Surrogate-model predictions

According to estimated HSE06, La on Hf's site next to interstitial N in monoclinic HfO2 (P21/c) has an Eb ((La_Hf–N_i) (q = -1) from La_Hf (q = -1) + N_i (q = 0), isolated defects minus complex) of 0.46 eV. According to ML-estimated HSE06, As on N's site next to interstitial N in wurtzite AlN (P63mc) has an Eb ((As_N–N_i) (q = +1) from As_N (q = 0) + N_i (q = +1), isolated defects minus complex) of 0.78 eV. According to ML-HSE06, a complex of substitutional Ag and substitutional Be (AgSi–BeSi) in diamond cubic Si has an Eb (neutral pair from neutral constituents, isolated defects minus complex) of 1.96 eV. According to surrogate HSE06, a complex of Al-site Be and O-site Te (BeAl–TeO) in corundum (Al2O3) has an Eb ((Be_Al–Te_O) (q = -1) from Be_Al (q = -1) + Te_O (q = 0), isolated defects minus complex) of 0.92 eV.